Approximate values from a learned model for materials that may not exist

amorphous Ge–Se–S (10 at.% Ge, 7 at.% Se and 83 at.% S) by ML-r2SCAN+rVV10 (remark: a learned potential made the glass) -> density 2.37 g/cm³